Read every value below as a machine-learned estimate of what the stated method would give, not as a calculation or measurement. Some random noise has been added.

For the pair binding energy (neutral charge states, negative if unbound) for a complex of one Mg atom in place of a host Ge atom and one S atom in an interstitial position at nearest-neighbour separation in SiGe (F-43m), the ML-predicted HSE06 value is about 2.2 eV.
If ML-predicted r2SCAN is used for Ce(111) on C54-type TiSi2(111) with an amount of Zr equivalent to 1.14 ML trapped beneath the film (remark: not checked against measurements), the resulting work of separation (relaxed, with the impurity staying on whichever surface gives the lower energy) is 2.48 J/m².
Based on ML-predicted HSE06, the pair binding strength (energy by which the neutral pair lies below its separate neutral constituents) for one Li atom in place of a host Si atom and a single Ni atom replacing Si on neighbouring sites in Si (Fd-3m) is estimated at 1.16 eV.
In the case of Se on the O sublattice and one Pd atom in an interstitial position on neighbouring sites in Hf0.5Zr0.5O2 in hafnia's polar orthorhombic form, with Hf and Zr in alternate (001) planes, the complex binding energy (sum of the two neutral formation energies minus that of the neutral pair) from ML-predicted HSE06 is about 0.5 eV.
For the nearest-neighbour pair of Ti occupying one Zr site and Be occupying one Si site in zircon, ZrSiO4, the binding energy (separated minus paired, all defects neutral) expected from ML-predicted HSE06 is 1.02 eV.
Here the pair binding energy (neutral charge states, negative if unbound) for Nb on the Ce sublattice and N at an interstitial site in adjacent positions in the CeO2 (Fm-3m) lattice is given by ML-predicted HSE06 as 3.22 eV.
In the ML-predicted r2SCAN description of a single B atom replacing Si at the plane of contact between amorphous Al0.6Hf0.4O1.7 and SiGe(001) (remark: an idealized interface; a learned potential made the glass), the segregation energy (dopant energy at the best interface site minus that inside the semiconductor) is about -0.30 eV.
The ML-predicted r2SCAN segregation energy per atom (most stable interface position minus a position inside the semiconductor) for an extra Pd atom between lattice sites at the buried interface of Li-covered Si(001) (remark: an idealized interface) is about -1.78 eV.
